Calculated results with some random noise added

Formula, Symmetry, System, Theory, Remark, Result
HfO2, Pca21, Si on Hf's site next to Ti on Hf's site, approximate hybrid DFT (HSE06), Si_Hf–Ti_Hf(-4) may not be converged, "binding energy of the complex (Fermi energy at the conduction band edge, positive if bound) -0.27 eV"
wurtzite AlN, P63mc, Sc–C defect pair (Sc_Al–C_N), approximate hybrid DFT (HSE06), -, "binding energy of the complex (neutral defects, positive if bound) 0.67 eV"
monoclinic ZrO2, P21/c, N on O's site next to Nb on Zr's site, approximate hybrid DFT (HSE06), -, "binding energy of the complex (N_O[-] + Nb_Zr[-] -> (N_O-Nb_Zr)[2-], positive if bound) -0.38 eV"
alpha-quartz SiO2, -, vacancy–Zr defect pair (Vac_O–Zr_Si), approximate hybrid DFT (HSE06), -, "binding energy of the complex (Fermi energy at the conduction band edge, positive if bound) 0.54 eV"
h-BN, P63/mmc, O on N's site next to interstitial H, approximate hybrid DFT (HSE06), O_N–H_i(+2) is lower with its parts further apart, "binding energy of the complex (O_N[+] + H_i[+] -> (O_N-H_i)[2+], positive if bound) -2.92 eV"
β-Ga2O3, C2/m, N–Cl defect pair (N_O–Cl_O), approximate hybrid DFT (HSE06), -, "binding energy of the complex (Cl_O[+] + N_O[0] -> (Cl_O-N_O)[+], positive if bound) -0.3 eV"
diamond cubic Si, -, Se–Bi defect pair (Se_Si–Bi_Si), approximate hybrid DFT (HSE06), -, "binding energy of the complex (Fermi energy at the valence band edge, positive if bound) -0.51 eV"
4H-SiC, -, C–As defect pair (C_i–As_Si), approximate hybrid DFT (HSE06), -, "binding energy of the complex (neutral defects, positive if bound) 0.78 eV"
zinc blende Si0.5Ge0.5, -, "C–B defect pair (C_Si–B_Ge), modeled as an ordered alloy", approximate hybrid DFT (HSE06), B_Ge–C_Si(-1) can rearrange into a lower defect; C_Si(0) can rearrange into a lower defect, "binding energy of the complex (neutral defects, positive if bound) -0.02 eV"
α-Al2O3, R-3c, Si–Mg defect pair (Si_Al–Mg_Al), approximate hybrid DFT (HSE06), some electrons of Mg_Al–Si_Al(-4) may be the host's own; some electrons of Si_Al(-3) may be the host's own, "binding energy of the complex (Mg_Al[-] + Si_Al[3-] -> (Mg_Al-Si_Al)[4-], positive if bound) -0.63 eV"
wurtzite GaN, -, P–C defect pair (P_N–C_Ga), approximate hybrid DFT (HSE06), C_Ga–P_N(+1) can rearrange into a lower defect; C_Ga–P_N can rearrange into a lower defect, "binding energy of the complex (neutral defects, positive if bound) 2.06 eV"
InGaZnO4, P2/m, "Al on Ga's site next to Sn on Ga's site, an ordered alloy", approximate hybrid DFT (HSE06), -, "binding energy of the complex (Fermi energy at the conduction band edge, positive if bound) -0.21 eV"
β-Si3N4, -, vacancy–Ge defect pair (Vac_Si–Ge_Si), approximate hybrid DFT (HSE06), Ge_Si–v_Si(-4) may not be converged; Ge_Si–v_Si can rearrange into a lower defect; v_Si(-4) may not be converged; v_Si can rearrange into a lower defect, "binding energy of the complex (Ge_Si[0] + Vac_Si[4-] -> (Ge_Si-Vac_Si)[4-], positive if bound) -0.1 eV"
C, Fd-3m, Sn on C's site next to interstitial C, approximate hybrid DFT (HSE06), Sn_C–C_i(-2) may not be converged, "binding energy of the complex (Sn_C[0] + C_i[2-] -> (Sn_C-C_i)[2-], positive if bound) 2.78 eV"